Machine-learning estimates, not calculations

Calculations on Pnma FeB(001) on R32 Ni3Se2(01-12) with surrogate r²SCAN+rVV10 yield an interfacial work of separation of 1.95 J/m^2.
Calculations on Pm-3m Cu3Au(100) on P63/mmc Cd(0001) with surrogate r²SCAN+rVV10 yield an interfacial work of separation of 2.34 J/m^2.
Calculations on PbFCl-type CaHBr(001)/orthorhombic Y3GaO6(110) with surrogate r²SCAN+rVV10 yield an interfacial work of separation of 0.29 J/m^2.
Calculations on Co(0001) in contact with polar orthorhombic hafnia-type ZrO2(110) with surrogate r²SCAN+rVV10 (remark: this method failed a lab check: a work of adhesion's change between two substrates) yield an interfacial work of separation of 1.71 J/m^2.
With surrogate r²SCAN+rVV10, we obtain for hexagonal Zr(10-11)/orthorhombic Ag2SeO4(001) (remark: this method failed a lab check: work of separation) an interfacial work of separation of 6.78 J/m^2.
With surrogate r²SCAN+rVV10, we obtain for fcc Al(110)/tetragonal Nb21S8(110) an interfacial work of separation of 3.82 J/m^2.
With surrogate r²SCAN+rVV10, we obtain for C15 ScNi2(100)/rhombohedral NaYS2(0001) (remark: this method failed a lab check: work of separation) an interfacial work of separation of 1.19 J/m^2.
With surrogate r²SCAN+rVV10, we obtain for Fm-3m Rh(100) on Im-3m Nb(110) an interfacial work of separation of 6.15 J/m^2.
Calculations on cubic MgAu(110)/hexagonal ZnO(11-20) with surrogate r²SCAN+rVV10 (remark: this method failed a lab check: work of separation) yield an interfacial work of separation of 1.61 J/m^2.
With surrogate r²SCAN+rVV10, we obtain for fcc Pd(100)/cubic LaCd(110) an interfacial work of separation of 4.07 J/m^2.
Calculations on cubic ZrMo2(111)/trigonal Ge2As2Te5(0001) with surrogate r²SCAN+rVV10 (remark: this method failed a lab check: work of separation) yield an interfacial work of separation of 2.79 J/m^2.
With surrogate r²SCAN+rVV10, we obtain for antiperovskite Ti3AlN(111)/bcc V(100) an interfacial work of separation of 4.2 J/m^2.
With surrogate r²SCAN+rVV10, we obtain for fcc Au(111)/orthorhombic CaTiO3(010) (remark: this method failed a lab check: work of separation) an interfacial work of separation of 0.9 J/m^2.
With surrogate r²SCAN+rVV10, we obtain for P4/mmm CoPt(100) on P6/mmm TaB2(10-12) an interfacial work of separation of 4.08 J/m^2.
With surrogate r²SCAN+rVV10, we obtain for orthorhombic TiSi(210)/tetragonal BaS3(001) (remark: this method failed a lab check: work of separation) an interfacial work of separation of 1.88 J/m^2.
With surrogate r²SCAN+rVV10, we obtain for Ir(001) in contact with B-terminated TaB2(0001) (remark: this method has passed no lab check, and failed one on pairs that react) an interfacial work of separation of 4.86 J/m^2.
With surrogate r²SCAN+rVV10, we obtain for kesterite Cu2ZnGeTe4(001)/tetragonal Ba3In2O6(001) an interfacial work of separation of 0.97 J/m^2.
Calculations on P63/mmc Mg(0001) on C2/m BiSe2(10-1) with surrogate r²SCAN+rVV10 (remark: this method failed a lab check: work of separation) yield an interfacial work of separation of 1.38 J/m^2.
Calculations on cubic TiC(100)/cubic RbHgF3(100) with surrogate r²SCAN+rVV10 (remark: this method failed a lab check: work of separation) yield an interfacial work of separation of 2.15 J/m^2.
With surrogate r²SCAN+rVV10, we obtain for tetragonal Mn2Au(001)/cubic KBr(110) (remark: this method failed a lab check: work of separation) an interfacial work of separation of 0.45 J/m^2.
With surrogate r²SCAN+rVV10, we obtain for α-Ti3SiC2(0001)/hexagonal WB2(0001) an interfacial work of separation of 7.18 J/m^2.
Calculations on I41md NbP(101) on F-43m CuI(110) with surrogate r²SCAN+rVV10 (remark: this method failed a lab check: work of separation) yield an interfacial work of separation of 1.42 J/m^2.
Calculations on rhombohedral NaTmS2(10-14)/tetragonal SrTiN2(001) with surrogate r²SCAN+rVV10 yield an interfacial work of separation of 1.34 J/m^2.
With surrogate r²SCAN+rVV10, we obtain for rutile RuO2(100)/rutile IrO2(101) an interfacial work of separation of 3.07 J/m^2.
With surrogate r²SCAN+rVV10, we obtain for Y(0001) on SiC(110) (zinc blende structure) (remark: this method failed its lab check) an interfacial work of separation of 3.55 J/m^2.
Calculations on AlB2-type YSi2(10-10)/cubic TiN(100) with surrogate r²SCAN+rVV10 yield an interfacial work of separation of 1.34 J/m^2.
With surrogate r²SCAN+rVV10, we obtain for orthorhombic ZrSi(010)/tetragonal Cu2HgSiTe4(110) (remark: this method failed a lab check: work of separation) an interfacial work of separation of 0.97 J/m^2.
With surrogate r²SCAN+rVV10, we obtain for P4/mbm RbAlF4(001) on Pca21 HfO2(100) an interfacial work of separation of 0.17 J/m^2.
Calculations on Ni(111) in contact with N-terminated Ti3AlN(111) with surrogate r²SCAN+rVV10 (remark: this method has passed no lab check, and failed one on pairs that react) yield an interfacial work of separation of 3.83 J/m^2.
Calculations on orthorhombic RuB2(001)/tetragonal CuAl2(110) with surrogate r²SCAN+rVV10 yield an interfacial work of separation of 3.81 J/m^2.
With surrogate r²SCAN+rVV10, we obtain for tetragonal Mo3B2(110)/cubic TiRu(100) an interfacial work of separation of 5.89 J/m^2.
Calculations on Cmcm ScGe(010) on Pmmn RuB2(001) with surrogate r²SCAN+rVV10 yield an interfacial work of separation of 3.31 J/m^2.